Machine-learning estimates, not calculations

[surrogate r2SCAN+rVV10] Sc(0001) on MoC(10−10) (tungsten carbide structure) (remark: this method has passed no lab check, and failed one on pairs that react): W_sep = 5.3 J/m^2
[surrogate r2SCAN+rVV10] Pm-3m LaPd3(100)/P2_1/m MoTe2(001): W_sep = 1.4 J/m^2
[surrogate r2SCAN+rVV10] Im-3m Ta(110)/Pm-3m BaZrO3(100) (remark: this method failed a lab check: work of separation): W_sep = 1.9 J/m^2
[surrogate r2SCAN+rVV10] Fm-3m Pd(100)/Cmcm Y3Ge4(001): W_sep = 3.7 J/m^2
[surrogate r2SCAN+rVV10] P4_2/mnm CrO2(101)/P6_3/mmc Ti2InN(0001): W_sep = 5.5 J/m^2
[surrogate r2SCAN+rVV10] Pmmn Cu3Al(100)/Pm-3m YAg(100): W_sep = 2.8 J/m^2
[surrogate r2SCAN+rVV10] Cmcm ScGe(010) on P6/mmm VB2(10-11): W_sep = 2.8 J/m^2
[surrogate r2SCAN+rVV10] Pa-3 CuS2(100)/P-6m2 NbN(10-10): W_sep = 0.6 J/m^2